Estimates for ideal, clean interfaces

- Pd2B (010)/AlTi4N3 (0001) stack: ML-predicted r2SCAN+rVV10 work of separation 4.23 J m-2
- V3B2 (110)/CuAl2 (101) stack: ML-predicted r2SCAN+rVV10 work of separation 4 J m-2
- SnO2 (100)/LiI (100) stack: ML-predicted r2SCAN+rVV10 work of separation 0.42 J m-2
- P-6m2 TaN(10-10) on P63/mmc YSF(10-10): ML-predicted r2SCAN+rVV10 (remark: this method failed a lab check: work of separation) work of separation 0.46 J m-2
- Ag3Sn (100)/ZrTe2 (0001) stack: ML-predicted r2SCAN+rVV10 work of separation 0.6 J m-2
- Sn (100)/Bi2O2Se (112) stack: ML-predicted r2SCAN+rVV10 (remark: this method failed a lab check: work of separation) work of separation 0.62 J m-2
- YB12 (100)/CdP2 (100) stack: ML-predicted r2SCAN+rVV10 (remark: this method failed a lab check: work of separation) work of separation 1.29 J m-2
- Mo2C (101)/tetragonal HfO2 (101) stack: ML-predicted r2SCAN+rVV10 (remark: this method failed a lab check: work of separation) work of separation 1.96 J m-2